Calculated results with some random noise added

The F_N-P_N pair in wurtzite GaN (P63mc) was studied in approximate HSE06, where its pair binding energy for a Fermi level at mid-gap equals -0.01 eV.
Within approximate HSE06, the Zn_Si-Fe_i complex in diamond cubic Si (Fd-3m) is found to have a binding energy (positive if they attract) (Zn_Si(-2) + Fe_i(+1) → Zn_Si–Fe_i(-1)) of 1.29 eV.
Within approximate HSE06, a complex of Ti on the In site and an extra, interstitial O atom in bixbyite In2O3 is found to have a charge-conserving binding energy for Ti_In(+1) + O_i(-2) → Ti_In–O_i(-1) of 1.15 eV.
The nearest-neighbour pair of one Nb atom in place of a host Zr atom and the N-on-O substitution in monoclinic ZrO2 (P21/c) was studied in approximate HSE06 (remark: N_O–Nb_Zr(+5) may not be converged), where its stabilization energy of the pair in N_O(+4) + Nb_Zr(+1) → N_O–Nb_Zr(+5) equals -0.52 eV.